# Estimates from a network trained on simulations for materials that may not exist

crystal	theory	remark	Young's modulus (Y) [GPa]
a-Ni$_{0.59}$Au$_{0.2}$B$_{0.21}$	ML-r²SCAN	a learned potential made the glass; the modulus is about 15% above a fully relaxed glass's	101
glassy Sn$_{0.65}$Lu$_{0.35}$O$_{1.825}$	ML-r2SCAN+rVV10	a learned potential made the glass	124
glassy Ti$_{0.33}$Si$_{0.67}$	ML-r²SCAN	a learned potential made the glass; the modulus is about 15% above a fully relaxed glass's	138
amorphous Zr73Sr27 oxide	ML-r2SCAN+rVV10	a learned potential made the glass	106
glassy In$_{0.6}$Sn$_{0.21}$Si$_{0.13}$Mg$_{0.06}$O$_{1.64}$	ML-r2SCAN+rVV10	a learned potential made the glass	107
amorphous Hf69Sr17Bi14 oxide	ML-r2SCAN+rVV10	a learned potential made the glass	106
amorphous Mg88Al12 oxide	ML-r2SCAN+rVV10	a learned potential made the glass	126
amorphous Ge88Al9P3 oxide	ML-r2SCAN+rVV10	a learned potential made the glass	47
glassy Bi$_{0.65}$Nb$_{0.22}$Ge$_{0.08}$Al$_{0.05}$O$_{1.76}$	ML-r2SCAN+rVV10	a learned potential made the glass	54
glassy Al$_{0.69}$Sc$_{0.19}$La$_{0.12}$O$_{1.5}$	ML-r2SCAN+rVV10	a learned potential made the glass	128
amorphous Si41Sn34Hf19Zn6 oxide	ML-r2SCAN+rVV10	a learned potential made the glass	92
glassy Hf$_{0.84}$Si$_{0.14}$Ta$_{0.02}$O$_{2.01}$	ML-r2SCAN+rVV10	a learned potential made the glass	136
a-Ni$_{0.47}$Ir$_{0.24}$Ti$_{0.21}$Zr$_{0.08}$	ML-r²SCAN	a learned potential made the glass; the modulus is about 15% above a fully relaxed glass's	133
amorphous Hf48Cu34Sc18 oxide	ML-r2SCAN+rVV10	a learned potential made the glass	126
glassy In$_{0.42}$Si$_{0.35}$Sn$_{0.23}$O$_{1.79}$	ML-r2SCAN+rVV10	a learned potential made the glass	94
glassy P$_{0.6}$Zr$_{0.4}$O$_{2.3}$	ML-r2SCAN+rVV10	a learned potential made the glass	68
amorphous Ga13P11Te76	ML-r2SCAN+rVV10	a learned potential made the glass	22
glassy Ta$_{0.64}$Si$_{0.24}$Y$_{0.12}$O$_{2.26}$	ML-r2SCAN+rVV10	a learned potential made the glass	83
glassy In$_{0.03}$Te$_{0.3}$Se$_{0.67}$	ML-r2SCAN+rVV10	a learned potential made the glass	16
amorphous Ni58P24W18	ML-r²SCAN	a learned potential made the glass; the modulus is about 15% above a fully relaxed glass's	148
glassy W$_{0.54}$Si$_{0.46}$O$_{2.54}$	ML-r2SCAN+rVV10	a learned potential made the glass	43
glassy Zr$_{0.68}$Zn$_{0.32}$O$_{1.68}$	ML-r2SCAN+rVV10	a learned potential made the glass	127
a-Co$_{0.28}$Fe$_{0.28}$Zr$_{0.13}$P$_{0.31}$	ML-r²SCAN	a learned potential made the glass; the modulus is about 15% above a fully relaxed glass's	159
glassy Bi$_{0.69}$In$_{0.18}$Ta$_{0.13}$O$_{1.63}$	ML-r2SCAN+rVV10	a learned potential made the glass	54